The neutral tantalum vacancy (V(Ta)) in Ta5Al3 (I4/mcm) (tantalum chemical potential at its upper limit) was studied in ML-r2SCAN meta-GGA, where its E_f equals 2.7 eV. Within ML-r²SCAN+rVV10, Ca8Ga2As2Se7 (P-3m1) is found to have an estimated bandgap energy of 0.6 eV.